ML-r²SCAN predicts that WGe2 on AlGaAs2(110) has an areal energy density of the interface of 1.29 J/m2.
ML-r²SCAN+rVV10 with HSE06 band edges predicts that Pm-3m YMg(110) on Pnma CaTiO3(010), fit 4 (remark: this method failed a lab check) has an E$_{c}$ − E$_{F}$ at the interface of 0.12 eV.